Learned estimates of DFT results for real and hypothetical materials (not calculations)

Compound, Symmetry, Theory, Result
LaYNi2Ga2, I-4, ML-r²SCAN, plasma energy ħω_p 2.9 eV
RhGa4Al, I4/mcm, ML-r²SCAN, shear elastic modulus 33 GPa
CaLa3, P63/mmc, "ML-r2SCAN, from the Fermi surface", average Drude plasma frequency 2.2 eV
Ca8Y15RhO32(02-21) slab, R-3m, ML-r²SCAN, surface energy 1.3 J/m2